Crystal	Symmetry	Case	Theory	Median vg of heat-carrying phonons [km s⁻¹]
AgAlSnS₄	Imma, No. 74	temperature: 300 K	ML-r2SCAN meta-GGA	2.4
SrZr(GaO3)2	R-3c	at 300 K	ML-r2SCAN meta-GGA	2.9
NaMnBO₃	P6̄, No. 174	temperature: 300 K	ML-r²SCAN+U	3.0
Na₅WSbSe₈	I4̄m2, No. 119	temperature: 300 K	ML-r²SCAN+rVV10	1.3